# ML estimates for known or invented materials

ML-r2SCAN predicts that La6Zr4Zn7Co4Rh [#139] has a Fermi-surface rms average of vF of 2.68 ×10⁵ m/s.
ML-r2SCAN predicts that LaMg4Pt2 [Cmmm] has a K/μ of 2.64.